{"formula": "Ta5B6 on GaN(0001)", "xc": "ML-r2SCAN with HSE06 band edges", "remark": "this method failed a lab check", "Schottky barrier to the conduction band [eV]": 1.2}
{"formula": "La₅Si₃/4H-SiC(0001) Schottky junction", "xc": "ML-r2SCAN with HSE06 band edges", "remark": "this method failed a lab check", "Schottky barrier to the conduction band [eV]": 1.1}
{"formula": "OsO₂/Si(111) Schottky junction", "xc": "ML-r2SCAN with HSE06 band edges", "remark": "this method failed a lab check", "Schottky barrier to the conduction band [eV]": 0.4}
{"formula": "Nb₃Au₂/GaN(0001) Schottky junction", "xc": "ML-r2SCAN with HSE06 band edges", "remark": "this method failed a lab check", "Schottky barrier to the conduction band [eV]": 0.6}
{"formula": "AuSb₂/SiGe(100) Schottky junction", "xc": "ML-r2SCAN with HSE06 band edges", "remark": "this method failed a lab check", "Schottky barrier to the conduction band [eV]": 0.7}
{"formula": "CaAu₅/diamond(110) Schottky junction", "xc": "ML-r2SCAN with HSE06 band edges", "remark": "this method failed a lab check", "Schottky barrier to the conduction band [eV]": 3.9}
{"formula": "VNi₂Ga/AlN(0001̄) Schottky junction", "xc": "ML-r2SCAN with HSE06 band edges", "remark": "this method failed a lab check", "Schottky barrier to the conduction band [eV]": 2.8}
{"formula": "Nb3Au on GaP(001)", "xc": "ML-r2SCAN with HSE06 band edges", "remark": "this method failed a lab check", "Schottky barrier to the conduction band [eV]": 1.1}